compound & symmetry & functional & mean linear thermal expansion at 300 K [ppm/K] \\
\hline
Zn2GeO3 & P4/nmm & ML-r2SCAN+rVV10 & 9 \\